Surrogate-model predictions

Formula	Theory	Remark	Work of separation [J/m²]
cubic HfO₂(110) covered by Ru₅Si₃(110)	ML-estimated r2SCAN+rVV10	this method failed a lab check: work of separation	1.66
VB(001) covered by Zr₃Te(101)	ML-estimated r2SCAN+rVV10	-	3.68
ScNiBi(110) covered by Ni₂Si(001)	ML-estimated r2SCAN+rVV10	this method failed a lab check: work of separation	2.71
Pd₂₀Te₇(011̄2) covered by ScPd₃(100)	ML-estimated r2SCAN+rVV10	-	3.25